Provenance: each value below was estimated by a machine-learned model emulating the named method, and none was calculated or measured. Some random noise has been added.

Turning to a vacancy decorated with three S and one N on adjacent substitutional sites in Ge, the ML-predicted HSE06 cluster binding energy (isolated neutral vacancy and dopants minus the neutral cluster) amounts to 8.5 eV.
In ML-predicted HSE06, the binding energy (energy released when two neutral defects form a neutral pair) associated with SiGe containing the Zn-on-Si substitution and a single Au interstitial as nearest neighbours is 1.6 eV.
Modelling a single Hf atom replacing Si next to substitutional Sb on the Si site in SiGe, ordered as zinc blende (the real alloy is random) with ML-predicted HSE06, one finds that the defect binding energy (pair and separate parts all uncharged, positive means bound) is about 0.6 eV.
System: SiGe, ordered as zinc blende (the real alloy is random) with interstitial C sitting right next to a single Li atom replacing Ge; functional: ML-predicted HSE06; association energy (energy released on pairing, with all species neutral): 3.50 eV.
Going by ML-predicted HSE06, the pair binding strength (energy by which the neutral pair lies below its separate neutral constituents) for the Sr_Si substitutional defect directly beside the Li interstitial in SiGe (F-43m) should be about 1.9 eV.
The incremental binding energy (separate cluster and interstitial minus the combined complex, all neutral) obtained with ML-predicted HSE06 for the complex formed when Ti at an interstitial site joins the GaV cluster in Si is 2.5 eV.
This section concerns one Mn atom in an interstitial position trapped by a cluster of three Bi substituted next to a vacancy in silicon, whose interstitial binding energy (relative to the existing neutral cluster and a distant neutral interstitial, positive if bound) in ML-predicted HSE06 is 1.5 eV.
